crystal & symmetry & case & functional & remark & ionization energy [eV] \\
\hline
Sc4Zr3Se12 & C2/m & (001) surface & ML-r²SCAN & - & 6.08 \\
YAgSeSO₈(100) surface & P1̄ & - & ML-r²SCAN & - & 7.01 \\
LiSrAl3As4 & P-1 & (01-1) surface & ML-r²SCAN+rVV10 & - & 4.48 \\
Th9O10Te8 & I4/mmm & (103) surface & ML-r²SCAN & - & 4.09 \\
CuBi₂F₁₂(001) surface & P1̄ & - & ML-r²SCAN+D4 & - & 9.53 \\
NaYAsH & P4/nmm & (112) surface & ML-r²SCAN+rVV10 & - & 3.55 \\
Tl₂TeCl₆(101) surface & I4/m & - & ML-r²SCAN & - & 6.99 \\
Cs₂TeBr₆(111) surface & Fm3̄m & - & ML-r²SCAN+rVV10 & - & 6.13 \\
Be5H2Se4 & I-4 & (102) surface & ML-r²SCAN & - & 6.17 \\
Tl₃Er₂SbS₆(101̄) surface & C2/m & - & ML-r²SCAN & 4f levels left out & 4.66 \\
Rh(HCl2)3 & Im-3 & (100) surface & ML-r²SCAN+rVV10 & - & 7.12 \\
CsNpOsO₆(103) surface & Imma & - & ML-r²SCAN & - & 4.75 \\
KBr & Fm-3m & (100) surface & ML-r²SCAN & - & 6.32 \\
pyrite-type OsSe₂(100) surface & - & - & ML-r²SCAN+rVV10 & - & 5.06 \\
C₄H₁₆B₁₀(100) surface & C2/c & - & ML-r²SCAN+rVV10 & - & 6.85 \\
TlSbSeTe & P-1 & (010) surface & ML-r²SCAN+rVV10 & - & 4.58 \\
RaH₄P₂O₈(010) surface & P1̄ & - & ML-r²SCAN+rVV10 & - & 7.38 \\
TlTeF₅(001) surface & Pnma & - & ML-r²SCAN & - & 7.40 \\
KRb3Hg2TeS3 & R3m & (11-20) surface & ML-r²SCAN+rVV10 & - & 3.53 \\
Zn₂SiO₄(101) surface & Pnma & - & ML-r²SCAN & - & 7.09 \\
Cs₂HgS₂(010) surface & Cmmm & - & ML-r²SCAN+rVV10 & - & 3.84 \\
ZnMnGe₂O₆(102̄) surface & P2₁/c & - & ML-r²SCAN & - & 5.45 \\
Zn₅In₄As₄S₅(100) surface & Imm2 & - & ML-r²SCAN+rVV10 & - & 5.52 \\
K₃TaO₄(0001) surface & P6₃mc & - & ML-r²SCAN & - & 4.36 \\